# ML estimates for possibly hypothetical materials (not calculations)

With ML-r2SCAN meta-GGA, we obtain for Mg3Ga3Al (C2/m) a product of electrical resistivity ρ and carrier mean free path λ of 17.8 ×10⁻¹⁶ Ω m².
With ML-r2SCAN meta-GGA, we obtain for CaAl5V5GaMo8 (P-3) an interband contribution to ε2 at 2 eV of 27.2.
Calculations on In3AgSb2Se2 (P-4m2) with ML-r2SCAN+rVV10 yield an average volume per atom of 31.4 Å^3/atom.
With ML-r2SCAN+SOC, we obtain for SnNb2O6 (C2/c) a valence-band spin-splitting coefficient α of 0.0000 eV Å.